Surrogate-model predictions

| Formula | Functional | Remark | Result |
|---|---|---|---|
| cubic BaF2 (110)/orthorhombic BaPdS2 (110) | ML-r2SCAN+rVV10 | - | separation work 0.62 J/m² |
| cubic Xe (111)/tetragonal Cu2WS4 (001) | ML-r2SCAN+rVV10 | - | separation work 0.16 J/m² |
| tetragonal TiAlN2 (001) [rock salt (100)]/bcc Li (110) | ML-r2SCAN+rVV10 | - | separation work 1.46 J/m² |
| α-BiTaO4 (100)/hexagonal ZnO (11-20) | ML-r2SCAN+rVV10 | - | separation work 1.51 J/m² |
| tetragonal Nb3Si (100)/B2 ErMg (100) | ML-r2SCAN+rVV10 | - | separation work 3.17 J/m² |
| P63/m Nb3S4(10-10) on Amm2 KNbO3(010) | ML-r2SCAN+rVV10 | this method failed a lab check: work of separation | separation work 1.48 J/m² |
| cubic LaMg (110)/orthorhombic KO (110) | ML-r2SCAN+rVV10 | this method failed a lab check: work of separation | separation work 0.84 J/m² |
| tetragonal Mo5Si3 (110)/cubic ZrRh3 (110) | ML-r2SCAN+rVV10 | - | separation work 4.96 J/m² |
| trigonal Ge2As2Te5 (0001)/zircon-type CaCrO4 (101) | ML-r2SCAN+rVV10 | - | separation work 0.31 J/m² |
| P63/m Ti3Se4(10-10) on I4/m Ti4O5(101) | ML-r2SCAN+rVV10 | - | separation work 2.2 J/m² |
| tetragonal ZnGa2Te4 (100)/tetragonal SnF4 (001) | ML-r2SCAN+rVV10 | - | separation work 0.21 J/m² |
| orthorhombic CoB (001)/tetragonal Ba2Nb5O9 (001) | ML-r2SCAN+rVV10 | - | separation work 1.96 J/m² |
| cubic HoTl (100)/orthorhombic BaSiN2 (010) | ML-r2SCAN+rVV10 | this method failed a lab check: work of separation | separation work 1.11 J/m² |
| C15 HfMo2 (110)/orthorhombic Ba2ZnSb2 (011) | ML-r2SCAN+rVV10 | this method failed a lab check: work of separation | separation work 2.06 J/m² |
| R-3m SrCN2(01-12) on Fm-3m BaF2(110) | ML-r2SCAN+rVV10 | - | separation work 0.58 J/m² |
| Ba (110)/Mo-terminated rhombohedral MoB2-structured MoB2 (0001) interface | ML-r2SCAN+rVV10 | this method has passed no lab check, and failed one on pairs that react | ideal work of separation (W_sep) 1.99 J/m² |
| Pnma TcP3(100) on I41/a CaWO4(101) | ML-r2SCAN+rVV10 | - | separation work 0.44 J/m² |
| rhombohedral Bi (0001)/tetragonal TiAl (001) | ML-r2SCAN+rVV10 | - | separation work 2.16 J/m² |
| hexagonal YB2 (10-11)/hexagonal BeO (10-10) | ML-r2SCAN+rVV10 | this method failed a lab check: work of separation | separation work 1.05 J/m² |
| Os (0001)/ZrO2 (−111) (baddeleyite type) interface | ML-r2SCAN+rVV10 | this method failed a lab check: a work of adhesion's change between two substrates | ideal work of separation (W_sep) 1.56 J/m² |
| cubic HfRu (110)/cubic K2SnCl6 (110) | ML-r2SCAN+rVV10 | this method failed a lab check: work of separation | separation work 1.73 J/m² |
| bcc Ra (110)/skutterudite CoSb3 (110) | ML-r2SCAN+rVV10 | this method failed a lab check: work of separation | separation work 1.54 J/m² |
| orthorhombic VB (111)/cubic SrMg (100) | ML-r2SCAN+rVV10 | - | separation work 2.21 J/m² |
| orthorhombic V3B4 (001)/cubic TiC (100) | ML-r2SCAN+rVV10 | - | separation work 6.02 J/m² |
| cubic Ca (111)/tetragonal TaP (101) | ML-r2SCAN+rVV10 | - | separation work 2.89 J/m² |
| orthorhombic CaAg (001)/anti-ThCr2Si2-type Gd2BiO2 (001) | ML-r2SCAN+rVV10 | - | separation work 2.05 J/m² |
| Fd-3m ScNi2(111) on Fm-3m AcH2(111) | ML-r2SCAN+rVV10 | - | separation work 2.3 J/m² |
| Cmcm ZrSi2(010) on P-6m2 MoP(0001) | ML-r2SCAN+rVV10 | - | separation work 5.29 J/m² |
| P42/mnm FeGa3(101) on I4/mcm CsN3(112) | ML-r2SCAN+rVV10 | - | separation work 0.81 J/m² |
| I4/mmm NbGa3(101) on Pm-3m KMgF3(100) | ML-r2SCAN+rVV10 | this method failed a lab check: work of separation | separation work 0.39 J/m² |
| P63/mmc NiAs(10-10) on Pna21 BeSiN2(010) | ML-r2SCAN+rVV10 | this method failed a lab check: work of separation | separation work 1.26 J/m² |
| tetragonal Zr9S2 (001)/tetragonal WSi2 (001) | ML-r2SCAN+rVV10 | - | separation work 4.21 J/m² |